Crystal & Symmetry & System & Functional & Remark & Result \\
\hline
monoclinic LiCSe₂ & C2/m & - & ML-DFT-HSE06 & - & predicted bandgap energy 1.12 eV \\
V(110)–CaO(001) interface & - & - & ML-r²SCAN+rVV10 with HSE06 band edges & - & φBn 1.26 eV \\
monoclinic Ca₂LaNbO₆ & Pc & point defect Ti_{Nb}, in the growth that favours it most & ML-r²SCAN with HSE06 band edges & further charges may be stable & E_form (EF at midgap) -0.50 eV \\
Hg6Co2O & C2/m & (111) surface & an ML model of the study of adsorption in HSE06 (starting from r²SCAN's structures) & - & HSE06 ΔE_ads(F) -0.02 eV \\
Fe₃Zn/a-Al₂O₃ & - & - & ML-DFT-r2SCAN & a learned potential made the glass; this method failed a lab check & Φm,eff 4.09 eV \\
tetragonal PdGaAl₄ & I4₁/amd & (101) surface plane & ML-DFT-r2SCAN & - & electron work function 4.34 eV \\
monoclinic Ca₆Al₂Bi & C2/c & - & ML-DFT-r2SCAN & - & enthalpy of formation -0.40 eV per atom \\
Ti₃C₂Cl₂–monolayer HfSe₂ interface & - & - & ML-r²SCAN+rVV10 with HSE06 band edges & this method failed a lab check & φBn 0.23 eV \\
tetragonal TcBe₃ & P4/mmm & (001) surface plane & ML-DFT-r2SCAN & - & electron work function 4.38 eV \\
hexagonal Ta₆O₁₃(TeO₃)₂ & P6₃/m & point defect W_{Ta} & ML-r²SCAN+rVV10 with HSE06 band edges & further charges may be stable & ε(0/-) − Ev 3.67 eV \\
monoclinic La₃Pd₂Cu & P2₁/m & - & ML-DFT-r2SCAN & - & enthalpy of formation -0.59 eV per atom \\
Os₃Hf/a-Al₂O₃, with 7 interfacial O atoms per nm² & - & - & ML-DFT-r2SCAN & a learned potential made the glass & rigid work of separation 2.60 J m⁻² \\